Estimates for ideal, clean interfaces

Within ML-r2SCAN+rVV10, P4/nmm Ta₂Se (001) on a Fm-3m Ag (100) substrate is found to have an interface separation energy of 0.9 J m-2.